Surrogate-model predictions

When Ta2B(001) [I4/mcm] on top of BaTiO3(11-20) [R3m] is calculated with ML-predicted r2SCAN+rVV10 (remark: this method failed a lab check: work of separation), the work of separation per unit area is 2.1 J m-2.
We ran ML-predicted r2SCAN+rVV10 on WC(10-10) [P-6m2] on top of Lu(0001) [P6_3/mmc] and found that its work of separation per unit area is 4.6 J m-2.
When Ag(100) [Fm-3m] on top of Ba2SnO4(001) [I4/mmm] is calculated with ML-predicted r2SCAN+rVV10 (remark: this method failed a lab check: work of separation), the work of separation per unit area is 0.64 J m-2.
When CoGe2(110) [Cmce] on top of CaUO4(01-12) [R-3m] is calculated with ML-predicted r2SCAN+rVV10 (remark: this method failed a lab check: work of separation), the work of separation per unit area is 1.09 J m-2.
When P63/mmc Nb4AlC3(0001) on Ima2 Ca2Ga2O5(110) is calculated with ML-predicted r2SCAN+rVV10 (remark: this method failed a lab check: work of separation), the work of separation per unit area is 1.81 J m-2.
When Pm-3m Pd3Sn(110) on R3m BaTiO3(11-20) is calculated with ML-predicted r2SCAN+rVV10 (remark: this method failed a lab check: work of separation), the work of separation per unit area is 1.2 J m-2.
When P63/mcm Y5Ge3(0001) on P-3m1 BaMg2P2(0001) is calculated with ML-predicted r2SCAN+rVV10 (remark: this method failed a lab check: work of separation), the work of separation per unit area is 1.66 J m-2.
When Si3N4(10−10) (α-silicon nitride type) with a Sr(111) overlayer is calculated with ML-predicted r2SCAN+rVV10 (remark: this method failed its lab check), the interface separation energy is 2.28 J m-2.
We ran ML-predicted r2SCAN+rVV10 on SrPd2(111) [Fd-3m] on top of SmRh(111) [Pm-3m] and found that its work of separation per unit area is 2.59 J m-2.
When YAg(100) [Pm-3m] on top of MgH2(110) [P4_2/mnm] is calculated with ML-predicted r2SCAN+rVV10 (remark: this method failed a lab check: work of separation), the work of separation per unit area is 1.61 J m-2.
When scheelite-structured CaMoO4(112) with a Zr(0001) overlayer is calculated with ML-predicted r2SCAN+rVV10 (remark: this method failed a lab check: a work of adhesion's change between two substrates), the interface separation energy is 2.7 J m-2.
We ran ML-predicted r2SCAN+rVV10 on SrBi2Ta2O9(100) [Cmc2_1] on top of MgIn2S4(100) [Fd-3m] and found that its work of separation per unit area is 1.2 J m-2.